Compound & Theory & Remark & Interfacial work of separation [J/m^2] \\
\hline
GaF$_3$(10$\bar{1}$4) deposited on FeAs$_2$(101) & ML-r2SCAN+rVV10 & this method failed a lab check & 1.04 \\
Pt(111) deposited on InVO$_4$(010), coincidence cell 2 & ML-r2SCAN+rVV10 & this method failed a lab check & 1.28 \\
Mg(0001) deposited on CuAu$_3$(100) & ML-r2SCAN+rVV10 & this method failed a lab check & 2.76 \\
Sn(100) deposited on TlSe(211) & ML-r2SCAN+rVV10 & this method failed a lab check & 0.61 \\
R-3m KLaS2(10-14) on Pnma La2TiO5(100) & ML-r2SCAN+rVV10 & this method failed a lab check & 1.06 \\
AlGa$_3$N$_4$(010) [wurtzite (11-20)] deposited on MgBe$_2$N$_2$(0001) & ML-r2SCAN+rVV10 & this method failed a lab check & 1.51 \\
P-1 CaGe2O5(10-1) on C2/m Y2Si2O7(110) & ML-r2SCAN+rVV10 & this method failed a lab check & 1.42 \\
ZrSiO$_4$(110) deposited on AuSn(10$\bar{1}$0) & ML-r2SCAN+rVV10 & this method failed a lab check & 0.47 \\
TiAl$_3$(001) deposited on Ge(100) & ML-r2SCAN+rVV10 & this method failed a lab check & 2.54 \\
Mg$_4$Ta$_2$O$_9$(0001) deposited on Nb$_2$Se$_3$(10$\bar{1}$), coincidence cell 2 & ML-r2SCAN+rVV10 & this method failed a lab check & 0.44 \\
AlN(11$\bar{2}$0) deposited on La$_2$GeI$_2$(0001) & ML-r2SCAN+rVV10 & this method failed a lab check & 0.24 \\
cubic thallium hexachloroplatinate (100)/trigonal magnesium iodide (01-11) interface, coincidence cell 3 & ML-r2SCAN+rVV10 & this method failed a lab check & 0.19 \\
RbHoS$_2$(0001) deposited on GdInO$_3$(11$\bar{2}$0) & ML-r2SCAN+rVV10 & this method failed a lab check & 0.36 \\
P21/m HfSe3(001) on Fm-3m NaCl(100) & ML-r2SCAN+rVV10 & this method failed a lab check & 0.23 \\
KNbO$_3$(010) deposited on MoSe$_2$(0001), coincidence cell 2 & ML-r2SCAN+rVV10 & this method failed a lab check & 0.27 \\
PdS$_2$(001) deposited on tetragonal BaTiO$_3$(110) & ML-r2SCAN+rVV10 & this method failed a lab check & 0.41 \\